Surrogate-model predictions

1. SiC (space group P63mc), vacancy-mediated vanadium diffusion on the Si sublattice, 4H, neutral charge state: estimated HSE06 migration barrier 5.41 eV